Surrogate-model predictions

At the ML-estimated HSE06 level, the W_{Y}–Sr_{Y} complex in C-type Y2O3 (remark: shallow levels aren't counted) shows a (1+/0) donor level above the valence band of 3.22 eV. At the ML-HSE06 level, the Sr_{Hf}–Re_{Hf} complex in polar orthorhombic HfO2 (space group Pca21) shows a binding energy of the complex for Re_{Hf}^4- + Sr_{Hf}^2- ⇌ (Re_{Hf}–Sr_{Hf})^6- (isolated defects minus complex) of -0.95 eV. According to surrogate r2SCAN, diffusion of interstitial Ti in GaSb (q = +1) has a migration barrier of 1.26 eV. At the estimated HSE06 level, diffusion of interstitial Cu in MoS2 (space group P63/mmc) (bulk 2H, q = 0) shows a migration barrier of 0.54 eV. At the ML-r2SCAN level, Ru migration by the interstitial mechanism in ZnS (space group F-43m) (zinc-blende, charge +2) shows a migration barrier of 1.32 eV. At the ML-predicted HSE06 level, diffusion of interstitial Cu in BN (space group P63/mmc) (hexagonal, q = +2) shows a migration barrier of 0.28 eV. At the estimated HSE06 level, the N_{Ga}–Al_{Ga} complex in GaN shows a binding energy of the complex for Al_{Ga}^0 + N_{Ga}^0 ⇌ (Al_{Ga}–N_{Ga})^0 (isolated defects minus complex) of 0.21 eV. According to surrogate HSE06, the O_{As}–N_{As} complex in AlAs (remark: shallow levels aren't counted) has a (0/1-) acceptor level above the valence band of 1.37 eV. According to estimated HSE06, the C_{i}–Zr_{Ga} complex in GaAs has a binding energy of the complex for Zr_{Ga}^1+ + C_{i}^1- ⇌ (Zr_{Ga}–C_{i})^0 (isolated defects minus complex) of 0.79 eV. According to ML-HSE06, a complex of vanadium in an interstitial position and a Si-for-Zn substitution in ZnO has a binding energy of the complex for Si_{Zn}^2+ + vanadium_{i}^1+ ⇌ (Si_{Zn}–vanadium_{i})^3+ (isolated defects minus complex) of -1.02 eV. At the ML-estimated HSE06 level, the Sn_{Si}–Cl_{C} complex in 4H-SiC (remark: shallow levels aren't counted) shows a (2+/1+) double donor level above the valence band of 1.98 eV. At the ML-estimated HSE06 level, the O_{Si}–C_{Si} complex in zincblende Si0.5Ge0.5 (compositionally ordered alloy) (remark: shallow levels aren't counted) shows a (2+/1+) double donor level above the valence band of 0.11 eV. At the ML-r2SCAN level, vacancy-mediated As diffusion on the O sublattice in Ga2O3 (space group C2/m) (β-phase, q = +1) shows a migration barrier of 2.55 eV. At the ML-HSE06 level, the Li_{Ge}–As_{Ge} complex in alpha-quartz GeO2 (remark: shallow levels aren't counted) shows a (2+/1+) double donor level above the valence band of 0.7 eV. According to ML-HSE06, Ge on Si's site next to Sn on Si's site in beta-Si3N4 (space group P63/m) (remark: shallow levels aren't counted) has a (0/2-) transition level above the valence band of 4.2 eV. According to ML-HSE06, the Mo_{Sc}–Mo_{Sc} complex in cubic Sc2O3 has a binding energy of the complex for Mo_{Sc}^1- + Mo_{Sc}^1- ⇌ (Mo_{Sc}–Mo_{Sc})^2- (isolated defects minus complex) of 0.83 eV. According to ML-estimated HSE06, interstitial F next to interstitial H in C (space group Fd-3m) (remark: shallow levels aren't counted) has a (1-/2-) double acceptor level above the valence band of 5.04 eV. According to estimated HSE06, the Co_{i}–In_{Zr} complex in baddeleyite (ZrO2) has a binding energy of the complex for neutral defects (isolated defects minus complex) of 3.86 eV. According to ML-predicted r2SCAN, vacancy-mediated Ta diffusion on the In sublattice in In2O3 (space group Ia-3) (bixbyite, q = -1) has a migration barrier of 3.17 eV. According to surrogate HSE06, S on O's site next to a vacancy of Zr in HfZrO4 (space group Pc) (an ordered alloy) has a binding energy of the complex for n-type limit, E_F = E_c (isolated defects minus complex) of 1.38 eV. At the ML-predicted HSE06 level, the V_{O}–Se_{O} complex in InGaZnO4 (space group P2/m) (compositionally ordered alloy) (remark: shallow levels aren't counted) shows a (2+/0) transition level below the conduction band of 0.4 eV. At the ML-estimated HSE06 level, the Mo_{Al}–Fe_{Al} complex in alpha-Al2O3 shows a binding energy of the complex for Fe_{Al}^0 + Mo_{Al}^1+ ⇌ (Fe_{Al}–Mo_{Al})^1+ (isolated defects minus complex) of 0.2 eV. At the ML-estimated HSE06 level, a vacancy of Si next to interstitial Na in α-quartz SiO2 (space group P3221) shows a binding energy of the complex for neutral defects (isolated defects minus complex) of 5.52 eV. At the estimated HSE06 level, the In_{Mg}–In_{Mg} complex in MgO shows a binding energy of the complex for neutral defects (isolated defects minus complex) of 0.22 eV. At the estimated HSE06 level, the O_{Be}–Mg_{Be} complex in α-BeO (remark: shallow levels aren't counted) shows a (4-/6-) transition level below the conduction band of 0.08 eV. According to ML-estimated HSE06, the Mn_{i}–Ba_{Cu} complex in cuprite (Cu2O) has a binding energy of the complex for p-type limit, E_F = E_v (isolated defects minus complex) of -1.12 eV. At the ML-predicted HSE06 level, diffusion of interstitial Br in YOF (space group R-3m) (rhombohedral, q = -1) shows a migration barrier of 1.33 eV. At the estimated HSE06 level, the Nb_{Ca}–Al_{Ca} complex in CaF2 (space group Fm-3m) (remark: shallow levels aren't counted) shows a (1+/0) donor level above the valence band of 7.9 eV. At the ML-estimated HSE06 level, the Cu_{i}–V_{Si} complex in Si (remark: shallow levels aren't counted) shows a (1+/0) donor level above the valence band of 0.23 eV. At the ML-predicted HSE06 level, the Se_{N}–Fe_{Al} complex in AlN (remark: shallow levels aren't counted) shows a (4+/2+) transition level below the conduction band of 5.57 eV. At the surrogate HSE06 level, the In_{Hf}–Be_{Hf} complex in hafnon (HfSiO4) shows a binding energy of the complex for Be_{Hf}^1+ + In_{Hf}^0 ⇌ (Be_{Hf}–In_{Hf})^1+ (isolated defects minus complex) of 0.85 eV. According to ML-predicted HSE06, vacancy-mediated Re diffusion on the Ti sublattice in TiO2 (space group P42/mnm) (rutile, q = -1) has a migration barrier of 2.5 eV.